Q: What does ML-HSE06 give for the point defect Sb$_{i}$ in SnBeSb$_2$ [No. 122] (remark: further charges may be stable)?
A: The transition level above valence band (+1/0) is 0.16 eV.